ML estimates for materials that may not exist:

* HfC (100) contact on Sr2Ta2O7 (010): ML-r2SCAN+rVV10 with HSE06 band edges (remark: this method failed a lab check) barrier height Φ_Bn 0.16 eV
* I4/mmm In(101) on P-3m1 Er2O2Se(0001): ML-r2SCAN+rVV10 with HSE06 band edges (remark: this method failed a lab check; 4f levels left out) barrier height Φ_Bn 1.33 eV
* PtCoO2 (0001) contact on InAs (110): ML-r2SCAN+rVV10 with HSE06 band edges (remark: this method failed a lab check) barrier height Φ_Bn -0.40 eV
* CuSe2 (101) contact on AlP (110): ML-r2SCAN+rVV10 with HSE06 band edges (remark: this method failed a lab check) barrier height Φ_Bn 0.98 eV
* Pt2Si (112) contact on InSe (0001) [P-6m2]: ML-r2SCAN+rVV10 with HSE06 band edges (remark: this method failed a lab check) barrier height Φ_Bn 0.04 eV
* Mo2GaC (10-10) contact on LaVO4 (001): ML-r2SCAN+rVV10 with HSE06 band edges (remark: this method failed a lab check) barrier height Φ_Bn 0.73 eV
* TiH2 (101) contact on AlN (11-20): ML-r2SCAN+rVV10 with HSE06 band edges (remark: this method failed a lab check) barrier height Φ_Bn 2.50 eV
* TiH2 (101) contact on PdS (001): ML-r2SCAN+rVV10 with HSE06 band edges (remark: this method failed a lab check) barrier height Φ_Bn -0.09 eV